At the ML-r2SCAN meta-GGA level, Ag<sub>8</sub>Ir (space group R-3, rhombohedral) shows a G of 33.9 GPa.
At the ML-HSE06 with spin–orbit coupling level, Zn<sub>x</sub>Cd<sub>1−x</sub>Se (x = 0.125)/ZnSe<sub>1−x</sub>Te<sub>x</sub> (x = 0.8125) (substrate: InP(110)) (remark: this method failed a lab check) shows an E<sub>c</sub>(second layer) - E<sub>c</sub>(first layer) of 1.21 eV.
At the ML-r²SCAN+rVV10 with HSE06 band edges level, P42/mnm SnO2(110) on Pm-3m BaSnO3(100) shows an E<sub>v</sub>(film) - E<sub>v</sub>(substrate) of -0.46 eV.
According to ML-HSE06+D3, F<sub>5</sub>O<sub>4</sub>RbW<sub>2</sub> (space group I-42m, tetragonal) has a predicted E<sub>g</sub> of 4.95 eV.
According to ML-HSE06 hybrid DFT, the N<sub>O</sub> defect in TlHCO<sub>2</sub> (space group Pnna, orthorhombic) (remark: further charges may be stable) has an E(+1/0) - E<sub>VBM</sub> of 1.09 eV.
According to ML-r²SCAN with HSE06 band edges, the H<sub>i</sub> defect in Al<sub>2</sub>Ca<sub>3</sub>O<sub>12</sub>Si<sub>3</sub> (space group Ia-3d, cubic) (growth conditions giving the lowest defect formation energy) (remark: further charges may be stable) has a defect formation energy at mid-gap of 1.67 eV.
At the ML-r2SCAN meta-GGA level, B<sub>6</sub>ClCs<sub>3</sub>H<sub>12</sub>S<sub>4</sub> (space group P6<sub>3</sub>mc, hexagonal) shows an electronic part of the relative permittivity (ε<sub>el</sub>) of 2.81.
According to ML-r2SCAN meta-GGA, BeK<sub>2</sub>S<sub>4</sub>Sn (space group I-42m, tetragonal) has a total (electronic + ionic) dielectric constant of 7.8.